A fitted model's guesses for known or invented materials (not first-principles results):

At the ML-PBEsol level, the (1 1 1) Zn3Al surface (I4/mmm) shows a work function of 4.27 eV.
At the ML-r²SCAN level, the (100) surface of U2Ti5Ni8Rh3 (F-43m) shows a work function of 3.93 eV.